Estimates for ideal, clean interfaces

We ran ML-predicted r2SCAN+rVV10 on Pnma Ni3B(010) on Pm-3m KMgH3(110) (remark: this method failed a lab check: work of separation) and found that its work of separation per unit area is 2.11 J m-2.